- K2Ca3Si6O16 in P-1, no. 2: ML-DFT-r2SCAN hole mass 14.0 m_e
- Sb in Fm-3m, dilute Cu solute: ML-DFT-r2SCAN heat of solution from its element 0.56 eV
- AuAl4S7 in Pmn21, no. 31: ML-DFT-HSE06 predicted band gap 0.40 eV
- Rh (001) in contact with V2C (111) (ζ-Fe2N structure): ML-r2SCAN+rVV10 (remark: this method failed a lab check) work of separation 4.91 J/m²